Approximate values from a learned model for materials that may not exist.

| formula | space group | functional | formation energy from the elements [eV atom⁻¹] |
|---|---|---|---|
| Cu3(PO4)2 | P21/c | ML-r2SCAN+U | -1.8 |
| YMgAuO₃ | Cm | ML-r2SCAN+U+rVV10 | -2.6 |